Surrogate-model predictions

compound  space group  case  method  remark  result
hexagonal GaN  -  Mn at a site normally held by Ga in the first coordination shell of the Mn-on-Ga substitution  surrogate HSE06  -  binding energy of the complex formed via Mn_Ga(+1) + Mn_Ga(+1) → Mn_Ga–Mn_Ga(+2) 0.15 eV
WC-type TaN  -  Be on the Ta site paired with a Ta vacancy  estimated r2SCAN  -  kinetic barrier to long-range diffusion 3.01 eV
Ge-I  -  complex formed by an interstitial vanadium atom and a lattice vacancy  estimated DFT-HSE06  -  binding energy (positive if they attract) (Fermi level at the valence band's top) 2.06 eV
2H-WSe2  P63/mmc  1NN complex of Fe substituting for W with one Ti atom in place of a host W atom  ML-HSE06  shallow levels aren't counted  (-1/-2) level measured from the valence band maximum 0.79 eV
zinc-blende ZnTe  -  extra O atom between lattice sites with a single Lu atom replacing Zn as its nearest neighbour  surrogate HSE06  shallow levels aren't counted  ε(+1/-1) above the valence band maximum 2.17 eV
zircon-type HfSiO4  -  nearest-neighbor pair of W replacing a Hf atom and a Nb_Hf substitution  estimated HSE06  -  binding energy (positive if they attract) (Nb_Hf(+1) + W_Hf(0) → Nb_Hf–W_Hf(+1)) 0.14 eV
zircon, ZrSiO4  -  substitutional K on the Zr site next to H at an interstitial site  ML-HSE06  shallow levels aren't counted  E(-2/-4) − E_VBM 5.92 eV
HfZrO4  Pc  N-on-O substitution and interstitial N side by side, an ordered alloy  ML-estimated HSE06  shallow levels aren't counted  thermodynamic charge transition level (+4/+3) from the valence band 1.51 eV
zinc-blende ZnSe  -  complex of the Cl_Se substitutional defect and Si at a site normally held by Zn at nearest-neighbour separation  ML-predicted HSE06  -  binding energy (positive if they attract) (Fermi level at the conduction band's bottom) 0.67 eV
polar orthorhombic HfO2  -  interstitial Fe in the first coordination shell of substitutional Al on the Hf site  estimated HSE06  shallow levels aren't counted  E(-1/-3) − E_VBM 5.59 eV
4H-SiC  -  tellurium replacing a silicon atom next to interstitial nitrogen  ML-HSE06  -  binding energy with pair and constituents neutral 1.22 eV
alpha-Al2O3  -  Mo substituting for Al paired with S on the O site  ML-HSE06  -  energy released by the reaction Mo_Al(-2) + S_O(0) + e⁻ → Mo_Al–S_O(-3) 1 eV
CaF2 (calcium difluoride)  Fm-3m  interstitial vanadium diffusion, fluorite-type, 2+ charge state  ML-estimated DFT (r2SCAN)  -  migration barrier 2.37 eV
zinc-blende GaAs  -  nearest-neighbor pair of a N_As substitution and Mn in place of one Ga atom  ML-estimated HSE06  -  binding energy, neutral complex from neutral partners 0.37 eV
argutite (GeO2)  -  Y_Ge-Li_i pair  ML-estimated HSE06  shallow levels aren't counted  depth of the +1/0 level below the CBM 3.37 eV
wurtzite BeO  -  one In atom in place of a host Be atom as a nearest neighbour of a single Zn atom replacing Be  ML-predicted HSE06  -  reaction energy gain for In_Be(-1) + Zn_Be(-2) → In_Be–Zn_Be(-3) 0.07 eV
wurtzite ZnO  -  nearest-neighbour pair of Na on the Zn sublattice and Nb at a site normally held by Zn  surrogate HSE06  shallow levels aren't counted  thermodynamic +1/0 level above the valence band 2.49 eV
zinc-blende CdTe  F-43m  C-on-Te substitution and the As-on-Te substitution side by side  estimated HSE06  -  defect-pair binding energy for As_Te(-1) + C_Te(-2) → As_Te–C_Te(-3) -0.38 eV
α-quartz SiO2  -  nearest-neighbour configuration of one Ba atom in place of a host Si atom and K at an interstitial site  ML-predicted HSE06  shallow levels aren't counted  +1/0 level, VBM-referenced 1.91 eV
In0.5Ga0.5As, with In and Ga in alternate (001) planes (the real alloy is mostly random)  -  Mg on Ga's site next to Mg on In's site  ML-HSE06  shallow levels aren't counted  transition level above valence band (-1/-2) 0.23 eV
cubic diamond (C)  -  V_C-N_i complex  ML-estimated HSE06  -  complex binding energy with E_F at the conduction band's bottom 4.31 eV
litharge-type SnO  -  interstitial H beside N substituting for O  estimated HSE06  -  binding energy (positive if they attract) (N_O(-1) + H_i(+1) → N_O–H_i(0)) 1 eV
wurtzite AlN  -  C_i interstitial beside Be on the Al site  ML-predicted HSE06  shallow levels aren't counted  transition level above valence band (-2/-3) 4.68 eV
tetragonal rutile SnO2  -  Sc on the Sn sublattice paired with the Si-on-Sn substitution at nearest-neighbour distance  ML-estimated HSE06  -  complex binding energy with E_F at the conduction band's bottom 0.22 eV